Estimated by a model fitted to DFT

According to estimated r2SCAN+rVV10, W2C(101)/TlF3(010) (remark: this method failed a lab check: work of separation) has a work of separation of 4.6 J/m².